Approximate values from a learned model for possibly hypothetical materials:

Ti3Nb3V2In3O23 [Cc, monoclinic] by ML-r2SCAN meta-GGA -> G 62 GPa